compound  symmetry  method  elastic constant (C44) [GPa]
Cs6Dy3In2Ag2Pt4  P4/mmm, no. 123  ML-r2SCAN  6.9
ScGeAsO6  P-31c, no. 163  ML-r2SCAN+U  106.0
BaThS3  Cmcm  ML-r2SCAN+rVV10  20.5
MgZnSi2As2P2  P4/nmm, no. 129  ML-r2SCAN  48.7
intermetallic Pt3Zn7  Im-3m, no. 229  ML-r2SCAN  51.7
AsN2O3F7  Pnma  ML-r2SCAN+rVV10  6.7
intermetallic Pd2Ni4Bi  C2/m, no. 12  ML-r2SCAN  51.9
CaGeOSe2  P212121, no. 19  ML-r2SCAN  17.1
LaY5Mg4  P-62m  ML-r2SCAN  28.7
Zr3Ir3GaGe2 (zirconium iridium gallium germanide)  P-62m, no. 189  ML-r2SCAN  110.7
TiIrSe4 (titanium iridium selenide)  C2/m, no. 12  ML-r2SCAN+rVV10  27.1
Cr6O2As  C2/m  ML-r2SCAN+rVV10  64.7
intermetallic CaPd3In2  P4/mmm, no. 123  ML-r2SCAN  42.7
intermetallic NdY2Ni9  R-3m, no. 166  ML-r2SCAN  52.9
Pd8Sn2S (palladium tin sulfide)  P4mm, no. 99  ML-r2SCAN  47.5
intermetallic Sn5MnZn6  Cmmm, no. 65  ML-r2SCAN  20.9
TaTi3In2Se10 (tantalum titanium indium selenide)  Pmc21, no. 26  ML-r2SCAN+rVV10  17.7
Sc4MgRhIr2  R-3m  ML-r2SCAN  58.3
Mg9Co2Al3Si7  P-6  ML-r2SCAN  52.3
intermetallic Mg6Ni2Cr  Immm, no. 71  ML-r2SCAN  39.4
intermetallic Sr2Pt2Al  P21/c, no. 14  ML-r2SCAN  30.9
Rb2Cd2AsI3  P-4m2, no. 115  ML-r2SCAN+rVV10  8.1
YZnAlSi2 (yttrium zinc aluminum silicide)  P3m1, no. 156  ML-r2SCAN  45.0
Mg6TeGa2  P-62m, no. 189  ML-r2SCAN  23.7
K3Zn2MnF9 (potassium zinc manganese fluoride)  P4/mmm, no. 123  ML-r2SCAN+U  32.7
Ba2Si3 (barium silicide)  Imm2, no. 44  ML-r2SCAN  22.3
BaSnCdTe3 (barium tin cadmium telluride)  P21/m, no. 11  ML-r2SCAN+rVV10  15.3
Mg4HgSb2Au12  Fm-3m, no. 225  ML-r2SCAN  18.9
Y3MoAl6  R-3  ML-r2SCAN+U  61.6
Hf2NiGeSi  C2/m, no. 12  ML-r2SCAN  102.5
K2BiO3 (potassium bismuth oxide)  Pnna, no. 52  ML-r2SCAN  20.3
Ca6Zr4CdS6N6  Cm, no. 8  ML-r2SCAN  56.4